Values estimated by a neural network for materials that may not exist (not simulated directly):

| Crystal | Space group | Theory | Remark | Estimated band gap [eV] |
|---|---|---|---|---|
| SrTiIrO$_6$ | P312 | ML-HSE06 hybrid DFT | - | 2.01 |
| ordered Ag$_2$Sn$_{0.5}$Si$_{0.5}$ | R-3m | ML-HSE06 hybrid DFT | - | 0.00 |
| TlCu2TaS4 | Ama2 | ML-HSE06 hybrid DFT | - | 2.74 |
| ErHO | R-3m | ML-HSE06 hybrid DFT | 4f levels left out | 4.31 |
| Sc4C3 | I-43d | ML-HSE06 hybrid DFT | - | 0.98 |
| HgZn$_2$Te$_2$S | Cmc2$_1$ | ML-HSE06 hybrid DFT | - | 1.61 |
| Pb$_8$ZrRu$_7$O$_{32}$ | Fmm2 | ML-HSE06 hybrid DFT | - | 0.11 |
| NaTlS$_3$ | R-3c | ML-HSE06 hybrid DFT | - | 1.45 |
| Ba$_4$ZrTi$_2$SnO$_{12}$ | P6$_3$mc | ML-HSE06 hybrid DFT | - | 4.36 |
| barium dimolybdate | Pbcm | ML-HSE06 hybrid DFT | - | 4.12 |
| Sr$_3$SbP | Cmcm | ML-HSE06 hybrid DFT | - | 1.00 |
| Ca$_5$Be$_3$Cd$_2$H$_{20}$ | Cc | ML-HSE06 hybrid DFT | - | 4.16 |
| Ca3Y6Po4S8 | P-1 | ML-HSE06 hybrid DFT | - | 1.88 |
| CsPrTe4 | P4/nbm | ML-HSE06 hybrid DFT | 4f levels left out | 0.81 |
| Y$_3$CdN | Imma | ML-HSE06 hybrid DFT | - | 0.00 |
| Tl$_3$BaZrSe$_4$I | I-4m2 | ML-HSE06 hybrid DFT | - | 2.68 |
| NaCu(BrO3)3 | P-1 | ML-HSE06 hybrid DFT | - | 3.89 |
| Ca$_{21}$La$_7$Ti$_9$S$_{30}$ | R-3m | ML-HSE06 hybrid DFT | - | 0.00 |
| CdInSbS | Pca2$_1$ | ML-DD-r2SCANH with spin-orbit coupling | - | 0.94 |
| BaSnVF | P4/nmm | an ML model of an optimally tuned hybrid with spin-orbit coupling | - | 0.45 |
| K$_2$Sn(SH)$_6$ | C2/c | ML-HSEsol | - | 3.49 |
| Dy3Se2Cl5 | Pnma | ML-HSE06 hybrid DFT | 4f levels left out | 3.67 |
| Ga2TeS2 | R3m | ML-HSE06+D3 | - | 2.03 |
| calcium molybdenum oxide | C2/m | ML-HSE06 hybrid DFT | - | 5.53 |